A fitted model's guesses for possibly hypothetical materials (not first-principles results).

ML-r2SCAN run on GeRuAs6 [C2/m] finished: Poisson's ratio = 0.223